Read every value below as a machine-learned estimate of what the stated method would give, not as a calculation or measurement. Some random noise has been added.

Q: What is the ML-HSE06 trapping energy (energy released when the neutral cluster binds one more neutral interstitial) for the Na interstitial attached to a vacancy decorated with four Sb on adjacent substitutional sites in germanium? A: 0.96 eV.
Our ML-r2SCAN estimate of the segregation energy (final minus initial energy as the dopant leaves the semiconductor interior for the best interface site) for the TaSn2/Si(001) heterointerface hosting C substituting for Si (remark: an idealized interface) is about -0.5 eV.
If you need the total binding energy (neutral cluster relative to all its separate neutral parts, positive if bound) for a vacancy decorated with three Mg and one S on adjacent substitutional sites in Si (Fd-3m), ML-HSE06 gives 6.8 eV.
Q: What is the ML-HSE06 binding energy (separated minus paired, all defects neutral) for WS2 (P63/mmc) containing a single Cl atom replacing S and Ge on the W sublattice as nearest neighbours? A: about 1.85 eV.
Modelling the F interstitial directly beside Ni occupying one Ge site in SiGe, ordered as zinc blende (the real alloy is random) (remark: all defects neutral) with ML-HSE06, one finds that the binding energy is 0.45 eV.
